Formula & Symmetry & Case & Method & Remark & Result \\
\hline
LaSiTe$_{3}$ & No. 148 & (11-20) slab, from the bulk band edges & ML-r²SCAN & - & ionisation energy 5.5 eV \\
La$_{4}$Al$_{10}$Ni$_{15}$Rh$_{6}$ & No. 15 & - & ML-r²SCAN & - & estimated energy band gap 0.0 eV \\
HgF$_{2}$(100) on a Bi$_{2}$TeO$_{5}$(100) substrate & - & - & ML-r2SCAN+rVV10 & this method failed a lab check & work of separation W$_{sep}$ 1.0 J/m^2 \\
monolayer phosphorene/Rh(100) interface & - & - & ML-r2SCAN+rVV10 with HSE06 band edges & this method failed a lab check & n-type SBH 0.4 eV \\
calcium hydride & No. 62 & Ca-site Li & ML-r2SCAN with HSE06 band edges & further charges may be stable & (0/+) donor level above the valence band 1.1 eV \\
FeTcO$_{3}$ & No. 62 & (100) slab, from the bulk band edges & ML-r2SCAN+U & - & ionisation energy 5.1 eV \\
Ni$_{5}$Rh$_{3}$ & No. 65 & - & ML-r²SCAN & - & intraband plasma frequency 5.9 eV \\
molybdenum & - & Ta in dilute solid solution & ML-r²SCAN & - & solution energy referenced to the solute's elemental chemical potential -0.7 eV \\
KTbGeS$_{4}$ & No. 4 & - & ML-r2SCAN+rVV10 & - & E$_{f}$ -1.5 eV atom⁻¹ \\
zinc silicon nitride & No. 33 & - & ML-r²SCAN & - & isotopically pure average lattice thermal conductivity at 300 K (r2SCAN, BTE) 56 W/m·K \\
CdAlAsS & No. 160 & - & ML-r²SCAN & - & ε(0) 10 \\
Y$_{6}$Mn$_{3}$Ag$_{2}$B$_{3}$Au & No. 139 & - & ML-r²SCAN & - & bulk modulus K 79 GPa \\